Surrogate-model predictions (not first-principles results).

When Sr2PdAl7 [P-4m2] is calculated with ML-r²SCAN, the elastic constant (C11) is 101 GPa.
When Hg4Te3O [No. 25] is calculated with ML-r2SCAN+rVV10, the elastic constant (C11) is 56 GPa.
When Rb3SbS3 [P213] is calculated with ML-r2SCAN+rVV10, the elastic constant (C11) is 26 GPa.
When ZnFe6Co2Si2Ni3Ge6 [No. 127] is calculated with ML-r²SCAN, the elastic constant (C11) is 274 GPa.
When HfPd6Y2 [No. 164] is calculated with ML-r²SCAN, the elastic constant (C11) is 183 GPa.
When Y3Pd2Si2 [Pbcm] is calculated with ML-r²SCAN, the elastic constant (C11) is 156 GPa.
When NbPu5Ga [P4/mmm] is calculated with ML-r²SCAN, the elastic constant (C11) is 93 GPa.
We ran ML-r2SCAN+rVV10 on Al7ScBa6P12 [No. 122] and found that its elastic constant (C11) is 99 GPa.
We ran ML-r²SCAN on Ba2Mg4Sn3P [P-4m2] and found that its elastic constant (C11) is 73 GPa.
When Sr5Nb4TeO14 [P4/mnc] is calculated with ML-r²SCAN, the elastic constant (C11) is 226 GPa.
When Al2AuSc3 [No. 123] is calculated with ML-r²SCAN, the elastic constant (C11) is 111 GPa.
We ran ML-r²SCAN on MnGeTeO6 [P-31c] and found that its elastic constant (C11) is 319 GPa.
When CaBr5O7F3 [No. 36] is calculated with ML-r²SCAN, the elastic constant (C11) is 38 GPa.
When Au4Ag4Sb [No. 139] is calculated with ML-r²SCAN, the elastic constant (C11) is 150 GPa.
We ran ML-r²SCAN on Cs4OF2 [No. 65] and found that its elastic constant (C11) is 36 GPa.
We ran ML-r²SCAN on Co12BeY10Si13 [No. 174] and found that its elastic constant (C11) is 212 GPa.
When NaBr [No. 225] is calculated with ML-r²SCAN, the elastic constant (C11) is 47 GPa.
We ran ML-r²SCAN on Rh2Pt4In3Al3La12 [No. 160] and found that its elastic constant (C11) is 91 GPa.
We ran ML-r²SCAN on AgZn4Ti4Mg5 [No. 119] and found that its elastic constant (C11) is 145 GPa.
We ran ML-r2SCAN+rVV10 on Sc3Ag2CsSe6 [No. 12] and found that its elastic constant (C11) is 87 GPa.
When SnRu4Sc3 [No. 166] is calculated with ML-r²SCAN, the elastic constant (C11) is 269 GPa.
When La2NaSb3SeI [No. 12] is calculated with ML-r2SCAN+rVV10, the elastic constant (C11) is 74 GPa.
We ran ML-r²SCAN on ZrCuAs2 [P4/nmm] and found that its elastic constant (C11) is 193 GPa.
When Sr2BSbSe5 [No. 36] is calculated with ML-r2SCAN+rVV10, the elastic constant (C11) is 88 GPa.